Rough figures, taken from calculations and perturbed at random

formula & space group & case & method & result \\
\hline
zinc-blende ZnS & - & Se(S) diffusing via V(S) with charge +2 & approximate HSE06 & migration barrier (in all three dimensions) 1.76 eV \\
SiC & F-43m & Mg_i in the +2 charge state, 3C & approximate HSE06 & kinetic barrier to long-range diffusion (in all three dimensions) 2.55 eV \\